Machine-learning estimates, not calculations

- orthorhombic Ag$_3$Sn (001) on a monoclinic Hf$_2$Te (001) substrate: surrogate r2SCAN+rVV10 ideal work of separation 1.2 J m-2
- Pb(001) on N-ended Ta2N(−12−11) (ε-Fe2N structure): surrogate r2SCAN+rVV10 (remark: this method has passed no lab check, and failed one on pairs that react) ideal work of separation 1.5 J m-2
- TiO$_2$ (101) [I4$_1$/amd] on a rhombohedral NaN$_3$ (11$\bar{2}$0) substrate: surrogate r2SCAN+rVV10 ideal work of separation 0.6 J m-2
- Cd(0001) on Ca-ended CaSnO3(010) (orthorhombic perovskite structure): surrogate r2SCAN+rVV10 (remark: this method failed a lab check: a work of adhesion's change between two substrates) ideal work of separation 0.7 J m-2